At the ML-r2SCAN+rVV10 level, Fm-3m LiI(100) on I-42d CuInSe2(110) shows a shortest interatomic distance across the interface of 2.7 Å.
At the ML-r2SCAN+rVV10 level, hexagonal Pt2Ge(10-10)/cubic Ag(111), fit 3 shows a shortest interatomic distance across the interface of 2.6 Å.
At the ML-r2SCAN+rVV10 level, tetragonal NbRu(101)/rhombohedral CuGaO2(01-12) shows a shortest interatomic distance across the interface of 2.0 Å.
At the ML-r2SCAN+rVV10 level, I41/amd Sn(110) on Fm-3m Cu(110), fit 2 shows a shortest interatomic distance across the interface of 2.6 Å.